Estimates, from a fitted model

Columns: ML-estimated second-order elastic constant C33 [GPa]; ML-estimated Debye temperature θ_D [K]; ML-estimated heat of formation [eV/atom]; ML-estimated total thermal conductivity [W/(m K)]; ML-estimated melting point [kelvin]
Ca0.01Y0.99 | 75 242 -0.08 13.4 1756
P3121 FeAsS4 | 69 286 -0.30 4.16 879
vanadium digermanide | 332 492 -0.17 10.2 1442
GdCr2InGe | 137 272 -0.39 4.57 1412
P63/m N4Ti3 | 459 734 -1.5 7.5 2234
AuI2Br | 42.7 105 -0.12 0.69 454
Zn2Ge | 124 321 -0.04 21.4 789
LiAg3Mo2O8 | 100 231 -1.5 0.89 960
ordered Cs1.5Na0.5CrO4 | 52 234 -2.1 1.28 1105
Gd2PtO5 | 234 332 -2.7 3.32 2187
TaTiS5 | 87 270 -1.2 1.97 1314
ZnPt0.95Sb0.05 | 250 282 -0.56 84 1520
Mo5InB2 | 360 426 -0.22 21.9 2083
CsHg(VO3)Cl2 | 25.7 158 -1.8 0.74 753
Y0.85Gd0.15Si1.67 | 155 408 -0.70 12.1 1729
Ca(HSe)2 | 26.4 206 -0.9 4.17 767